Estimates, from a fitted model

# ML-estimated static dielectric constant; ML-estimated Debye characteristic temperature [kelvin]; ML-estimated bulk modulus [gigapascals]; ML-estimated E_g [eV]
ReH4NS4 | 6.2, 201, 12.9, 2.25
BaCoC2O6 | 8, 377, 68, 3.77
La2Mn2Se1.8Te0.2O3 | 26, 275, 76, 1.45
PbBaCl6 | 12, 170, 23.7, 3.19
Ge2I2O | 13, 147, 16.4, 2.16
Mg3Al2O6 | 9, 807, 175, 7.63
CaCo0.92Al0.16Ge1.9008Si0.0192O6 | 10, 473, 117, 3.32
Ba0.43Sr0.57TiO3 | 652, 473, 148, 3.37
Ca2InBrO3 | 13, 353, 83, 3.97
V4BaNa2O12 | 9, 337, 39.5, 2.75
Fe2SrC2O8 | 12, 434, 87, 2.39
Ca2GeO22P4Sr8 | 11, 459, 97, 5.92
CaMg2TeO6 (No. 148) | 10, 572, 134, 4.46
Cd2BaS3 | 13, 233, 49.3, 2.79
BaAs4HS12 | 10, 200, 17.6, 2.46
Au6Nb2CaSr3O18 | 12, 304, 90, 2.28
EuIrTaO6 | 21, 359, 170, 1.68
VTbSr2O6 (No. 12) | 20, 415, 117, 2.72
Ga2Cu2.9Cd0.1Se6O18 | 9, 308, 38.9, 2.96
Zn3Ga3As5 | 14, 308, 68, 1.17
Al7Ca6As11 | 16, 331, 57, 1.49
P2S3 | 7.4, 226, 13.7, 3.11
CuBF5 | 4.2, 304, 21.0, 4.35
CoP1.71Nb0.29O6 | 7.5, 501, 71, 2.94
Rb3NbO4 | 7.6, 204, 33.5, 4.84
PdFe4ZnO8 | 15, 488, 174, 1.56
K2Mn2Ge2O7 | 8, 356, 62, 3.33
Er2S2Se | 13, 253, 66, 2.74
PtMn2TaScS7 | 22, 282, 77, 0.93
CdAlSiO5H | 9, 547, 121, 5.44
Li2Te2O7 | 12, 508, 100, 3.85
Mn2Mg2Pr4SiO14 | 17, 497, 162, 2.26